# Output of a DFT surrogate for real and hypothetical materials

[ML-r²SCAN] LiCaCr2Sn2P2 in P1, No. 1: atomisation energy per atom = 3.5 eV atom⁻¹
[ML-GGA-PBEsol] CuIrSi in P4/nmm: magnitude of the spin polarisation P at the Fermi energy = 8 %
[ML-r²SCAN] Ba6Sr4Zr5S20 in P21/m, No. 11: r2SCAN E_g w/o SOC = 1.3 eV
[ML-r2SCAN+rVV10 with HSE06 band edges] P63/mmc WS2(0001) on Pa-3 RuSe2(100): CBO (WS2 relative to RuSe2) = 0.8 eV
[ML-r²SCAN] Li3La12AgSn2 in P21/m, No. 11: ω_p,min = 1.4 eV
[ML-r2SCAN+U+rVV10] Tl3Fe3Au2I13 in Cm, No. 8: DOS effective mass m_d* of the conduction band = 5 m₀
[ML-r²SCAN] TaAlPt2 in P4/mmm, No. 123: bulk modulus −V(∂P/∂V) = 235 GPa
[ML-r²SCAN] TiMnCoSi2 in I-4m2, No. 119: T_CW = 552 K